Machine-learning estimates, not calculations

| crystal | symmetry | case | functional | remark | result |
|---|---|---|---|---|---|
| wurtzite ZnO | P63mc | substitutional P on the Zn site in the first coordination shell of an extra Na atom between lattice sites | ML-estimated HSE06 | shallow levels aren't counted | distance of the +4/+2 level below the conduction band 1.23 eV |
| molybdenite (MoS2) | P63/mmc | interstitial K next to interstitial Mo | ML-estimated HSE06 | - | binding energy associated with K_i(+1) + Mo_i(+2) → K_i–Mo_i(+3) -0.66 eV |
| InP | F-43m | interstitial Zr atom in charge state +2, zinc-blende | ML-r2SCAN | - | migration energy 1.45 eV |
| Cu2O | Pn-3m | Si interstitial in charge state +4, cuprite | surrogate r2SCAN | - | hopping barrier for long-range diffusion 1.04 eV |
| monoclinic HfO2 | - | Ca at a site normally held by Hf paired with Ca substituting for Hf at nearest-neighbour distance | ML-estimated HSE06 | shallow levels aren't counted | ε(-2/-4) measured down from the conduction band edge 3.65 eV |
| α-Al2O3 | - | interstitial O beside W substituting for Al | ML-HSE06 | - | binding energy in the neutral charge state 3.28 eV |
| monoclinic ZrO2 | - | nearest-neighbor pair of Si substituting for Zr and substitutional Be on the Zr sublattice | estimated HSE06 | - | binding energy for E_F pinned at the conduction band's bottom 0 eV |
| diamond cubic Si | - | interstitial Cr as a nearest neighbour of interstitial Li | ML-HSE06 | shallow levels aren't counted | ε(+2/+1) referenced to the valence band edge 0.63 eV |
| 4H-SiC | P63mc | Ta on Si's site next to interstitial H | surrogate HSE06 | - | binding energy (positive if they attract) (between neutral defects) 2.56 eV |
| zircon-type HfSiO4 | - | O on Hf's site next to Si on Hf's site | estimated HSE06 | shallow levels aren't counted | position of the 0/-1 level above the VBM 3.31 eV |
| wurtzite AlN | P63mc | vacancy of Al next to interstitial vanadium (V, which isn't a vacancy) | surrogate HSE06 | - | binding energy for neutral defects (isolated defects minus complex) 8.2 eV |
| zinc-blende ZnTe | - | Pd(i) [+1] | surrogate HSE06 | - | migration energy 0.31 eV |
| GaSb-I | - | interstitial Cu beside In at a Ga site | surrogate HSE06 | - | binding energy of the complex formed via In_Ga(0) + Cu_i(+1) → In_Ga–Cu_i(+1) 0.04 eV |
| Si2N2O | - | substitutional S on the N sublattice diffusing with a N vacancy [0], orthorhombic | ML-r2SCAN | - | activation energy for migration 4.65 eV |
| rutile SnO2 | P42/mnm | Li on Sn's site next to a vacancy of Sn | ML-estimated HSE06 | - | binding energy (positive if they attract) (Fermi level at the conduction band's bottom) -1.19 eV |
| rutile GeO2 | - | Y on Ge's site next to interstitial Mn | surrogate HSE06 | - | reaction energy gain for Y_Ge(-1) + Mn_i(+1) → Y_Ge–Mn_i(0) 0.81 eV |
| MgO | Fm-3m | nearest-neighbor pair of a potassium interstitial and a missing oxygen atom | surrogate HSE06 | shallow levels aren't counted | (+3/+2) level measured from the valence band maximum 2.14 eV |
| cubic Y2O3 | Ia-3 | substitutional C on the Y site adjacent to the S-on-O substitution | ML-HSE06 | shallow levels aren't counted | +5/+3 level relative to the VBM 0.97 eV |
| zinc-blende CdTe | - | N on Te's site next to Ti on Cd's site | surrogate HSE06 | shallow levels aren't counted | 0/-1 level relative to the VBM 1.13 eV |
| zinc-blende GaP | F-43m | nearest-neighbor pair of substitutional Y on the Ga sublattice and an In_Ga substitution | ML-estimated HSE06 | - | binding energy (attraction positive) for In_Ga(0) + Y_Ga(0) → In_Ga–Y_Ga(0) -0.02 eV |
| CuAu-I ordered In0.5Ga0.5As | - | vanadium interstitial defect next to substitutional sulfur on the arsenic site, ordered alloy | ML-hybrid DFT (HSE06) | shallow levels aren't counted | transition level below conduction band (+2/0) 0.16 eV |
| ZnSe | F-43m | interstitial P diffusion, zinc-blende, charge +1 | ML-r2SCAN | - | migration barrier 0.72 eV |
| anatase TiO2 | - | As_Ti substitution next to substitutional lithium on the titanium sublattice | surrogate HSE06 | - | binding energy for E_F pinned at the conduction band's bottom 0.01 eV |
| wurtzite BeO | - | Li on Be's site next to Sb on Be's site | surrogate HSE06 | - | binding energy at E_F = the conduction band's bottom -1.39 eV |